crystal & theory & remark & modulus of elasticity in tension [GPa] \\
\hline
a-(Nb0.82Ta0.18)2O5 & ML-r²SCAN+rVV10 & a learned potential made the glass & 68 \\
a-Si-B-Al-O (cation ratio Si:B:Al = 61:31:8) & ML-r²SCAN+rVV10 & a learned potential made the glass & 51.5 \\